Machine-learning estimates for real and hypothetical materials (not simulated directly):

Calculations on Ag2ZnCSe3S (Cm) with ML-r2SCAN and r2SCAN+rVV10 yield a static dielectric constant of 9.9.
With ML-r2SCANh, we obtain for KLaGe (Pnma) a static dielectric constant of 22.8.